compound, space group, functional, plasma frequency [eV]
hexagonal Ba2LaCu6, "P6/mmm, no. 191", ML-r²SCAN, 4.05
tetragonal Ca15Ta2Ga12Ag7, "P4/mmm, no. 123", ML-r²SCAN, 2.94
LaCu2SnAs, P4/nmm, ML-r²SCAN, 3.48
cubic MgCuAgGa, "F-43m, no. 216", ML-r²SCAN, 7.94